Machine-learning estimates, not calculations

Task: estimate the ML-predicted HSE06 result for a complex of a single P atom replacing Si and an extra Co atom between lattice sites at nearest-neighbour separation in β-SiC.
Answer: fixed-charge binding energy (q = +2) -0.59 eV

Task: estimate the surrogate HSE06 result for a Fe_i interstitial beside a F interstitial in monoclinic HfO2.
Answer: fixed-charge binding energy for F_i(-1) + Fe_i(+1) → F_i–Fe_i(0) 0.53 eV

Q: What does ML-estimated HSE06 give for F on N's site next to interstitial Be in α-GaN?
A: The pair binding energy (F_N(0) + Be_i(+2) → F_N–Be_i(+2)) is 0.7 eV.

Q: What does ML-HSE06 give for Be on Si's site next to interstitial C in α-quartz SiO2?
A: The pair binding energy (Be_Si(0) + C_i(+1) → Be_Si–C_i(+1)) is 5.51 eV.

Q: What does ML-predicted HSE06 give for Ba on B's site next to Y on B's site in h-BN in P63/mmc?
A: The binding energy (positive if they attract) (Ba_B(+1) + Y_B(+1) → Ba_B–Y_B(+2)) is 1.29 eV.

Q: What does ML-HSE06 give for the Ag_Zr-Cl_O complex in baddeleyite (ZrO2)?
A: The binding energy (positive if they attract) (Ag_Zr(-2) + Cl_O(+1) → Ag_Zr–Cl_O(-1)) is 1.67 eV.

Q: What does surrogate HSE06 give for C substituting for O and the Cu_Ga substitutional defect side by side in beta-Ga2O3?
A: The fixed-charge binding energy (q = -2) is 0.12 eV.

Task: estimate the ML-HSE06 result for Sn at an Al site beside P in place of one O atom in α-Al2O3.
Answer: Fermi-level-dependent binding energy at the conduction band's bottom 0.4 eV